{"compound": "Cd(0001) contact to monolayer MoSSe (Se side down)", "method": "ML-r²SCAN+rVV10 with HSE06 band edges", "remark": "this method failed a lab check", "n-type Schottky barrier [eV]": 0.49}
{"compound": "In0.8125Al0.1875Sb/InAs on InSb(110)", "method": "ML-HSE06+SOC", "remark": "this method failed a lab check", "conduction-band offset (InAs minus In0.8125Al0.1875Sb) [eV]": -1.12}
{"compound": "(0 1 -1) BaNi2As2O8 surface", "space_group": "P-1", "system": "from the bulk band edges", "method": "ML-hybrid DFT (HSE06)", "E_vac − E_VBM [eV]": 7.85}
{"compound": "AlTi2MgN", "space_group": "P4/mmm", "method": "ML-DFT (r2SCAN)", "bulk modulus [GPa]": 138}
{"compound": "(2 0 -1) RhSbSe4 surface", "space_group": "C2/m", "system": "from the bulk band edges", "method": "ML-hybrid DFT (HSE06)", "E_vac − E_VBM [eV]": 5.58}
{"compound": "amorphous Zn40W35Se25 oxide", "method": "ML-DFT (r2SCAN)", "remark": "a learned potential made the glass", "static relative permittivity": 10.4}
{"compound": "largely disordered MoSr on amorphous HfO2", "method": "ML-DFT (r2SCAN)", "remark": "a learned potential made the glass; this method failed a lab check", "effective work function of the metal on the dielectric [eV]": 3.30}
{"compound": "KScHSe2O7", "space_group": "P21/m", "method": "ML-hybrid DFT (HSE06)", "optical dielectric constant": 2.92}
{"compound": "Ag2W2O7", "space_group": "P-1", "system": "Sm on Ag's site", "method": "ML-DD-RSH-CAM", "remark": "further charges may be stable; 4f levels left out", "(+1/0) donor level above the valence band [eV]": 3.18}
{"compound": "Li2NaP", "space_group": "Fm-3m", "method": "ML-r²SCAN+rVV10, quasi-harmonic to first order", "mean linear thermal expansion coefficient at 300 K from r2SCAN [×10⁻⁶ K⁻¹]": 32.9}
{"compound": "Fm-3m ThN(100) on R-3m RbHoS2(0001), fit 2", "method": "ML-r²SCAN+rVV10 with HSE06 band edges", "remark": "this method failed a lab check; 4f levels left out", "n-type Schottky barrier [eV]": 2.52}
{"compound": "Ca(111) on SiO2(0001) (quartz structure)", "method": "ML-r²SCAN+rVV10", "remark": "this method failed a lab check", "work of separation [J m-2]": 0.19}
{"compound": "RbBaTiTaO6", "space_group": "Cm", "method": "ML-evGW0", "estimated bandgap energy [eV]": 4.06}
{"compound": "CaAs", "space_group": "P-62m", "system": "substitutional carbon on the arsenic site (CAs), growth conditions giving the lowest defect formation energy", "method": "ML-r²SCAN+rVV10 with HSE06 band edges", "remark": "further charges may be stable", "E_form (E_F at midgap) [eV]": 3.57}
{"compound": "SnHgBaS4", "space_group": "Ama2", "method": "ML-r²SCAN+rVV10", "hole effective mass m_p* [m_0]": 1.24}
{"compound": "Ti4PdSi", "space_group": "P-31m", "system": "(10-11) surface", "method": "ML-DFT (r2SCAN)", "work function Φ [eV]": 3.60}
{"compound": "Ta2Mg3O8", "space_group": "R-3m", "system": "substitutional nitrogen on the oxygen site (NO)", "method": "ML-hybrid DFT (HSE06)", "remark": "further charges may be stable", "(+1/0) donor level above the valence band [eV]": 1.51}
{"compound": "(10-10) ZnBaS2 surface", "space_group": "P3121", "method": "ML-DFT (r2SCAN)", "γ_surf [J m-2]": 0.57}
{"compound": "In3Na21P8N16", "space_group": "Cm", "method": "ML-DFT (r2SCAN)", "electron band mass [m_0]": 0.87}
{"compound": "calcium zirconate", "space_group": "R-3c", "method": "ML-DFT (r2SCAN)", "rigidity modulus [GPa]": 90}
{"compound": "ReNb4Si3", "space_group": "I4/mcm", "system": "silicon vacancy (V_Si) diffusion, path: the easiest", "method": "ML-r²SCAN on a learned potential's paths", "migration barrier [eV]": 1.49}
{"compound": "(2 1 1) SSiB2 surface", "space_group": "P42/mmc", "method": "ML-DFT (r2SCAN)", "work function Φ [eV]": 4.76}
{"compound": "cubic LaH2(110) contact to monoclinic ZnWO4(110)", "method": "ML-r²SCAN+rVV10 with HSE06 band edges", "remark": "this method failed a lab check", "n-type Schottky barrier [eV]": 0.25}
{"compound": "Rh3Ir3In2Mg4S16", "space_group": "Imma", "method": "ML-DFT (r2SCAN)", "hole effective mass m_p* [m_0]": 2.06}
{"compound": "(1 1 0) CeBaK2S4 surface", "space_group": "Imma", "system": "from the bulk band edges", "method": "ML-DFT (r2SCAN)", "E_vac − E_VBM [eV]": 4.59}
{"compound": "Ta3Mo4N", "space_group": "Pm-3m", "method": "ML-DFT (r2SCAN)", "estimated bandgap energy [eV]": 0.00}
{"compound": "cubic Cu(100) contact to Ca2CdN2(001) [I4/mmm]", "method": "ML-r²SCAN+rVV10 with HSE06 band edges", "remark": "this method failed a lab check", "n-type Schottky barrier [eV]": 0.51}
{"compound": "amorphous Si0.91Sc0.09O1.35N0.403", "method": "ML-DFT (r2SCAN)", "remark": "a learned potential made the glass", "formation energy per atom (ΔE_f) [eV per atom]": -2.46}
{"compound": "amorphous Ni44Mg28Al20Fe8 oxide", "method": "ML-r²SCAN+rVV10", "remark": "a learned potential made the glass", "formation energy per atom (E_form) [eV per atom]": -2.36}
{"compound": "In0.125Al0.875As/In0.6875Al0.3125As0.5625P0.4375 on InP(001)", "method": "ML-HSE06+SOC", "remark": "this method failed a lab check", "valence-band offset (In0.125Al0.875As minus In0.6875Al0.3125As0.5625P0.4375) [eV]": -0.01}
{"compound": "(0001) Bi5MnPr3 surface", "space_group": "P63/mcm", "method": "ML-r²SCAN+rVV10", "γ_surf [J m-2]": 0.85}
{"compound": "film of Sc3In on GaN(000-1)", "method": "ML-r²SCAN with HSE06 band edges", "remark": "this method failed a lab check", "n-type Schottky barrier [eV]": 0.16}